Approximate values from a learned model (not first-principles results)

Task: estimate the ML-DFT (r2SCAN) result for AuRu<sub>5</sub>Ta<sub>2</sub> (041) (space group Pbam, #55).
Answer: r²SCAN adsorption energy of H<sub>2</sub>O -0.8 eV

Q: What does ML-DFT (r2SCAN) give for glassy Hf<sub>0.79</sub>B<sub>0.21</sub>O<sub>1.895</sub> (remark: a learned potential made the glass)?
A: The static relative permittivity ε<sub>r</sub> is 16.

Q: What does ML-DFT (r2SCAN) give for Zn<sub>5</sub>AlLaBa (space group P4/n, #85)?
A: The plasma frequency is 3.3 eV.

Task: estimate the ML-r2SCAN+rVV10 result for NbTiHfCN (space group R3m, #160).
Answer: G-modulus 143 GPa